Wherever a method is named below, the value is a machine-learned estimate of what it would give, not a calculation or measurement. Some random noise has been added.

Note that the estimated r2SCAN+rVV10 relaxed work of separation (impurity left on the energetically preferred surface) for Ag(111) deposited over an amount of chlorine equivalent to 0.55 ML on MnP-structured NiGe(111) (remark: this method has passed no lab check, and failed one on pairs that react) is 0.8 J/m2.
This section concerns a defect pair of Ge-site Br and Ge-site Zr (BrGe–ZrGe) in zinc-blende SiGe (ordered mixed crystal), whose pair binding energy (energy released on pairing) for neutral defects in estimated DFT-HSE06 is about 1.12 eV.
The estimated DFT-HSE06 prediction for the binding energy for neutral defects (energy released on pairing) of a pair made of a substitutional aluminum dopant and a substitutional lanthanum dopant (Al_Si–La_Si) in Si (silicon) is about 1.1 eV.
The estimated DFT-r2SCAN relaxed work of separation for a layer of Cu(111) on a substrate of Sc-terminated aluminium diboride-structured ScB₂(0001) with 3.9 atoms of chromium per square nanometre sandwiched between them (remark: not checked against measurements) is 3.09 J/m2.
The estimated DFT-HSE06 data give the Eb for neutral defects (positive means attraction) for Na_i-Be_Zr in ordered Hf0.5Zr0.5O2 (No. 7, an ordered alloy) as about 6.2 eV.
Estimated r2SCAN+rVV10 | Au(001)/scheelite-structured CaMoO₄(001) with an amount of hydrogen equivalent to 1/4 ML between film and substrate (remark: this method failed a lab check: a work of adhesion's change between two substrates) | relaxed film-substrate work of separation | 0.51 J/m2
The table lists the estimated DFT-r2SCAN segregation energy (final minus initial energy as the dopant leaves the semiconductor interior for the best interface site) for an interface between Rh and Si(111) containing the Hf_i defect (remark: an idealized interface) as -3.4 eV.
